Surrogate-model predictions

Calculations on MgGeAs₂ (001) with a Ba₃In₂O₆ (001) overlayer with ML-r2SCAN+rVV10 yield an ideal work of separation of 1.23 J/m².
Calculations on CoAl (110) on a HfSi₂ (111) substrate with ML-r2SCAN+rVV10 (remark: this method has passed no lab check, and failed one on pairs that react) yield an ideal work of separation of 3.18 J/m².
With ML-r2SCAN+rVV10, we obtain for Sb (0001) on an YSi (010) substrate (remark: this method has passed no lab check, and failed one on pairs that react) an ideal work of separation of 1.21 J/m².
Calculations on LaSF (001) with a ZrPtGe (001) overlayer with ML-r2SCAN+rVV10 (remark: this method failed a lab check: work of separation) yield an ideal work of separation of 1.31 J/m².
With ML-r2SCAN+rVV10, we obtain for Ba (110) on a ZrC (001) substrate (remark: this method has passed no lab check, and failed one on pairs that react) an ideal work of separation of 1.14 J/m².
With ML-r2SCAN+rVV10, we obtain for Cs (110) with a ThTe (110) overlayer an ideal work of separation of 0.41 J/m².
Calculations on PtIn₂ (111) with a Rh (110) overlayer with ML-r2SCAN+rVV10 yield an ideal work of separation of 3.42 J/m².
With ML-r2SCAN+rVV10, we obtain for P63/mmc Zr(0001) on P6/mmm La10Si8O3(10-10) an ideal work of separation of 2.63 J/m².
With ML-r2SCAN+rVV10, we obtain for Pa (110) with a V₂AlC (101̄0) overlayer an ideal work of separation of 3.13 J/m².
With ML-r2SCAN+rVV10, we obtain for Cmcm ZrGe2(021) on P42/mnm MnO2(100) (remark: this method failed a lab check: work of separation) an ideal work of separation of 1.88 J/m².
Calculations on P63/mmc LiO(0001) on P63mc GaN(0001)A with ML-r2SCAN+rVV10 yield an ideal work of separation of 1.77 J/m².
With ML-r2SCAN+rVV10, we obtain for trigonal Pr₂O₃ (011̄1) with a ZrS₃ (001) overlayer an ideal work of separation of 0.74 J/m².
With ML-r2SCAN+rVV10, we obtain for I4/mcm Ir3Si(101) on Fm-3m Co2FeAl(111) an ideal work of separation of 4.17 J/m².
Calculations on AlAs (110) with a GdScO₃ (110) overlayer with ML-r2SCAN+rVV10 yield an ideal work of separation of 1 J/m².
Calculations on As₂Te₃ (001) with a ZrS (001) overlayer with ML-r2SCAN+rVV10 (remark: this method failed a lab check: work of separation) yield an ideal work of separation of 0.6 J/m².
Calculations on MgB₂ (0001) with a Hf₂Ge (211) overlayer with ML-r2SCAN+rVV10 yield an ideal work of separation of 5.32 J/m².
With ML-r2SCAN+rVV10, we obtain for P63/mmc Mg(10-11) on I4/mmm WSi2(001) an ideal work of separation of 2.13 J/m².
Calculations on Ni (111) on a Ta₂O₅ (110) substrate with ML-r2SCAN+rVV10 (remark: this method failed a lab check: a work of adhesion's change between two substrates) yield an ideal work of separation of 1.33 J/m².
With ML-r2SCAN+rVV10, we obtain for Pm-3m HfIr3(100) on P4/mmm MnPt(001) an ideal work of separation of 6.21 J/m².
Calculations on BaNbO₃ (100) with a VRh₃ (110) overlayer with ML-r2SCAN+rVV10 yield an ideal work of separation of 2.63 J/m².
Calculations on LaRhO₃ (100) with a LaMg (110) overlayer with ML-r2SCAN+rVV10 (remark: this method failed a lab check: work of separation) yield an ideal work of separation of 4.53 J/m².
With ML-r2SCAN+rVV10, we obtain for Pnma SrH2(100) on Fm-3m KF(100) an ideal work of separation of 0.45 J/m².
Calculations on Fd-3m LaRu2(100) on P63/mmc Mg(0001) with ML-r2SCAN+rVV10 yield an ideal work of separation of 2.42 J/m².
With ML-r2SCAN+rVV10, we obtain for BaSe (100) with a Ti (101̄0) overlayer (remark: this method failed a lab check: work of separation) an ideal work of separation of 1.57 J/m².